Neural-network predictions for materials that may not exist (not simulated directly).

When a platinum atom occupying an antimony lattice site in monoclinic Ba$_2$BiSbO$_6$ is calculated with ML-HSE06 (remark: further charges may be stable), the transition level above valence band (0/-1) is 0.3 eV.

We ran ML-r2SCAN on triclinic CsCaTb$_2$TlSi$_4$O$_{13}$ [P-1] and found that its shear modulus is 34 GPa.

When tetragonal LiBF$_4$ [I4$_1$/a] (temperature: 300) is calculated with ML-r2SCAN, the mean lattice thermal conductivity with one isotope of each element at 300 K by the Boltzmann equation in r2SCAN is 2.4 W/(m K).

We ran ML-r²SCAN on a learned potential's paths on beryllium vacancy migration in hexagonal W$_3$Be$_4$C$_5$ [P-6m2] (path: the easiest) and found that its migration barrier is 1.8 eV.

We ran ML-HSE06 with spin–orbit coupling on the junction between Al$_{0.3125}$Ga$_{0.6875}$As$_{0.9375}$P$_{0.0625}$ and In$_{0.3125}$Al$_{0.6875}$As$_{0.1875}$P$_{0.8125}$, coherently strained to (001)-oriented Si$_{0.25}$Ge$_{0.75}$ (remark: this method failed a lab check) and found that its electron barrier from the first layer into the second is -0.3 eV.

We ran ML-r2SCAN on largely disordered RuMo on amorphous ZrO2 with 2 O/nm² between them (remark: a learned potential made the glass; this method failed a lab check) and found that its effective work function is 4.3 eV.

When the junction between Zn$_{0.4375}$Cd$_{0.5625}$Se and Al$_{0.9375}$Ga$_{0.0625}$As$_{0.75}$P$_{0.25}$, coherently strained to (001)-oriented GaAs is calculated with ML-HSE06 with spin–orbit coupling (remark: this method failed a lab check), the electron barrier from the first layer into the second is 0.5 eV.

When tetragonal Mg$_2$RhH$_5$ [P4/nmm] is calculated with ML-r2SCAN, the formation energy is -0.4 eV/atom.

We ran ML-r2SCAN on Nb$_{0.47}$In$_{0.24}$P$_{0.17}$Ge$_{0.12}$O$_{2.2}$ glass (remark: a learned potential made the glass) and found that its static dielectric constant is 14.

We ran ML-r2SCAN on Ba6As8S15 [I4/m] (remark: without LO-TO splitting) and found that its highest zone-center phonon frequency is 402 cm-1.

We ran ML-HSE06 on Be vacancy in Cu2BeGeTe3S [Cm] (remark: further charges may be stable) and found that its transition level above valence band (0/-1) is 0.0 eV.

We ran ML-r2SCAN on monoclinic VCo$_3$(001) [P2$_1$/m] and found that its work function is 4.7 eV.

We ran ML-r²SCAN+rVV10 on cubic ScIr$_3$(100) [Pm-3m] and found that its surface energy is 2.9 J/m2.

When orthorhombic HfAsTe [Immm] is calculated with ML-PBEsol, the shear modulus is 64 GPa.

We ran ML-r2SCAN on an amorphous SiO$_2$/HfO$_2$ stack with an oxide layer whose cations are 50% phosphorus and 50% samarium (remark: a learned potential made the glass; this method failed a lab check; the HfO2 is largely crystalline) and found that its threshold shift is -0.39 V.

We ran ML-r2SCAN on a dilute Sn solute in Zn [I4/mmm] and found that its heat of solution from its element is 0.8 eV.

When amorphous SiO$_2$/HfO$_2$ with a dipole layer of Tl oxide (10.9×10¹⁴ cations/cm²) is calculated with ML-r2SCAN (remark: a learned potential made the glass; this method failed a lab check; the HfO2 is largely crystalline), the threshold shift is -1.16 V.

When rhombohedral SrGe$_7$P$_{12}$ [R-3] is calculated with ML-r²SCAN+rVV10, the formation energy is -0.2 eV/atom.

When rhombohedral MgIn$_3$As$_3$Te [R3m] is calculated with ML-r²SCAN+rVV10, the bulk modulus is 52 GPa.

When orthorhombic Sr$_2$FeGaO$_5$(110) [Imma] (from the bulk band edges) is calculated with ML-HSE06, the ionization energy is 4.8 eV.

We ran ML-HSE06 with spin–orbit coupling on the junction between Al$_{0.125}$Ga$_{0.875}$P and GaP, coherently strained to (001)-oriented GaAs (remark: this method failed a lab check) and found that its electron barrier from the first layer into the second is 0.0 eV.

When the (11-23) surface of Sc5Ti2Co3Fe10 [R3m] is calculated with ML-r2SCAN, the work function is 3.6 eV.

We ran ML-r²SCAN+U on monoclinic Sc$_2$PdFeO$_6$(110) [P2$_1$/c] (from the bulk band edges) and found that its ionization energy is 5.5 eV.

We ran ML-r2SCAN on monoclinic NaLa$_2$EuSi$_{12}$ [Cm] and found that its plasma frequency is 2.0 eV.